Formula  Space group  Method  Result
Hf$_{8}$Fe$_{7}$Si$_{8}$Rh  Cmmm, No. 65  ML-DFT-r2SCAN  Drude plasma frequency calculated with r2SCAN 1.94 eV
Ag$_{3}$ReBr$_{8}$  C222, No. 21  ML-r²SCAN+rVV10  plasma energy 1.21 eV
Ba3In4Sn7  C2/m  ML-DFT-r2SCAN  plasma energy 3.33 eV
In$_{8}$Te  P-3m1, No. 164  ML-r²SCAN+rVV10  plasma energy 6.51 eV
Hf$_{8}$Fe$_{4}$Cu$_{3}$Au$_{21}$  C2/m, No. 12  ML-DFT-r2SCAN  plasma energy 2.65 eV
ordered Ca$_{0.5}$Ba$_{4.5}$Ga  I4$_{1}$/amd, No. 141  ML-DFT-r2SCAN  plasma energy 1.17 eV
Y3RuPd2In2Sn  Amm2  ML-DFT-r2SCAN  plasma energy 2.99 eV
CaAu2Si2  I4/mmm  ML-DFT-r2SCAN  plasma energy 5.86 eV
PtGaS  F-43m, No. 216  ML-DFT-r2SCAN  plasma energy 5.02 eV
Sc$_{8}$Fe$_{2}$Au  C2/m, No. 12  ML-DFT-r2SCAN  plasma energy 1.46 eV
Cs$_{2}$AgRbBr$_{6}$  Fm-3m, No. 225  ML-r²SCAN+rVV10  plasma energy 1.45 eV
Zn$_{3}$Cu$_{3}$Ni$_{2}$Pd$_{8}$  P-4m2, No. 115  ML-DFT-r2SCAN  plasma energy 4.49 eV